{"compound": "Ba3Ca2P4", "space_group": "C2/m", "system": "for T = 300 K", "method": "ML-r2SCAN+rVV10", "k_L (no isotope scattering) [W/m-K]": 2.10}
{"compound": "BiNi2NbO6", "space_group": "R3", "method": "ML-HSE06", "estimated E_g [eV]": 3.63}
{"compound": "Ba2Fe7ZnP3", "space_group": "I-4m2", "system": "(114) surface", "method": "ML-r2SCAN", "specific surface energy [J/m²]": 0.94}
{"compound": "CoSi2(110) (Fm-3m)/SrMg2Sb2(10-11) (P-3m1)", "method": "ML-r2SCAN+rVV10", "remark": "this method failed a lab check", "ideal work of separation (W_sep) [J/m²]": 1.04}
{"compound": "(2-21) C13H17ClN2O3S surface", "space_group": "P-1", "method": "ML-r2SCAN+rVV10", "IP [eV]": 5.72}
{"compound": "RbSH", "space_group": "P21/m", "method": "ML-HSE06", "estimated E_g [eV]": 4.34}
{"compound": "HgMg2S3", "space_group": "Cc", "system": "Hg-site vacancy (V_Hg), at the chemical potential limit most favorable to the defect", "method": "ML-r2SCAN+rVV10 with HSE06 band edges", "remark": "further charges may be stable", "formation energy with the Fermi level at midgap [eV]": 2.25}
{"compound": "a-Si0.92Al0.08OxNy (N/(N+O) = 0.38)", "method": "ML-r2SCAN", "remark": "a learned potential made the glass", "static k value": 5.82}
{"compound": "K2Sn(OH)6", "space_group": "R-3", "method": "ML-r2SCAN+rVV10, quasi-harmonic to first order", "mean linear thermal expansion coefficient at room temperature from r2SCAN [×10⁻⁶ K⁻¹]": 25.9}
{"compound": "AcI2F", "space_group": "Cmcm", "method": "ML-HSE06", "estimated E_g [eV]": 4.08}
{"compound": "(100) Ti3In2Ni4As5P surface", "space_group": "P-43m", "method": "ML-r2SCAN", "specific surface energy [J/m²]": 1.01}
{"compound": "ordered MgSe0.5Te0.5", "space_group": "P-4m2", "method": "ML-r2SCAN", "optical dielectric constant calculated with r2SCAN": 4.69}
{"compound": "W5Si3 in contact with Si(001), with interfacial Cl", "method": "ML-r2SCAN with HSE06 band edges", "remark": "this method failed a lab check", "barrier height Φ_Bn [eV]": 0.56}
{"compound": "amorphous SiO2/HfO2 with an oxide layer of 50% Lu and 50% Te", "method": "ML-r2SCAN", "remark": "a learned potential made the glass; this method failed a lab check; the HfO2 is largely crystalline", "ΔV_T [V]": -0.436}
{"compound": "Ra2As2Se5", "space_group": "P-3m1", "system": "P interstitial defect (P_i)", "method": "an ML model of the study of a defect (r2SCAN+rVV10, against HSE06's band edges)", "remark": "further charges may be stable", "defect formation energy at mid-gap under the most favorable growth conditions [eV]": 1.28}
{"compound": "KSn2Ni2Ru4Si2P4", "space_group": "I4/mmm", "method": "ML-r2SCAN", "elastic shear modulus [GPa]": 50}
{"compound": "Pt3Sn(111) on zircon-type ScPO4(100)", "method": "ML-r2SCAN+rVV10", "remark": "this method failed a lab check", "separation work [J/m²]": 0.62}
{"compound": "Y10Zr3Te3Pd3Ru", "space_group": "P4mm", "method": "ML-PBEsol", "electrical resistivity at 300 K [μΩ·cm]": 73}
{"compound": "Pd(001) on Li2O(111) (antifluorite structure)", "method": "ML-r2SCAN+rVV10 with HSE06 band edges", "barrier height Φ_Bn [eV]": 4.75}
{"compound": "(201) Rb4GeS4 surface", "space_group": "P42/nmc", "method": "ML-r2SCAN+rVV10", "IP [eV]": 3.79}
{"compound": "RuAl(110) on Co2Si-type Ni2Si(101)", "method": "ML-r2SCAN+rVV10", "remark": "this method failed a lab check", "separation work [J/m²]": 4.14}
{"compound": "a-Li0.89B0.11O0.61", "method": "ML-r2SCAN+rVV10", "remark": "a learned potential made the glass", "mass density ρ_m [g/cc]": 2.33}
{"compound": "YCuW2O8", "space_group": "R3m", "method": "ML-r2SCAN, quasi-harmonic to first order", "mean linear thermal expansion coefficient at room temperature from r2SCAN [×10⁻⁶ K⁻¹]": 6.6}
{"compound": "Mg2Zn2B6O13", "space_group": "P-1", "method": "ML-r2SCAN", "electron band mass [m_e]": 0.58}